Estimates, from a fitted model

# ML-estimated atomic volume [Å³]; ML-estimated θ_D [K]; ML-estimated melting temperature T_m [kelvins]; ML-estimated thermal conductivity λ [W/(m K)]
B$_{6}$H$_{7}$NO$_{3}$ 9.50 385 483 3.22
Rb4SGe8O20 14.60 394 1205 1.96
SiH$_{11}$Pd$_{6}$Se 9.64 259 694 9.7
P4/mbm Hg$_{2}$Tb$_{3}$ 26.8 168 1412 8.7
CoKCl$_{3}$ 24.3 212 735 1.18
Zn$_{2}$V$_{16}$Ti$_{2}$Lu 15.02 345 1561 6.8
P6$_{3}$/mmc Nd$_{0.99}$Gd$_{0.01}$ 34.2 160 1253 10.8
Ba2InAgF8 16.40 259 1105 0.96
P-62m PrCdAl 24.4 274 1294 1.93
Os5PB2 11.72 341 2146 14.9
MoZn$_{12}$TiZr$_{2}$Er 16.47 328 1351 16.3
Sn$_{4}$BaK$_{2}$Br$_{12}$ 33.0 139 632 0.355
Pna2$_{1}$ Mo$_{3}$ZrCaO$_{12}$ 16.21 346 1353 2.01
Se$_{6}$H$_{6}$O$_{2}$N$_{2}$WCl$_{2}$ 17.20 179 456 0.97
Zr$_{5}$CoH$_{5}$P$_{2}$O$_{2}$ 11.23 485 1673 13.2
YbFeMo2O8 14.27 361 1517 2.62
Mg$_{2}$BN$_{2}$Cl$_{0.98}$F$_{0.02}$ 14.35 474 1466 5.4
AuMnSc 18.01 268 1640 10.5
P-6m2 RbBaCO3F 17.84 273 1305 1.29
V$_{2}$PrBrO$_{9}$ 14.68 320 1048 1.47
Fe$_{6}$Ga$_{11}$Ge$_{6}$ 15.49 371 947 5.9
PbBiCu$_{4}$FeO$_{6}$ 13.86 253 1131 1.10
Ge$_{3}$As$_{2}$O$_{9}$ 14.28 335 1015 3.30
P2$_{1}$/c SiH$_{4}$S$_{2}$O$_{10}$ 10.38 428 550 1.79